Estimates from a network trained on simulations (not simulated directly):

formula  space group  theory  energy of formation [eV/atom]
Ge3La6S2Te  C2/m  ML-rev-vdW-DF2  -1.5
Cr3F2GeSe6  Immm  ML-r²SCAN+rVV10  -1.1